# Predictions of a model fitted to DFT for real and hypothetical materials (not simulated directly)

formula	space group	system	functional	ionization energy [eV]
CsReO₂Cl₄	P2₁/c	(101) surface plane	ML-r²SCAN	7.2
Rb₂PtCl₆	Fm3̄m	(100) surface plane	ML-r2SCAN+rVV10	6.1